Mg3Fe2O5 (Immm), (101) surface, from the bulk band edges by ML-r²SCAN+U -> electron affinity 1.29 eV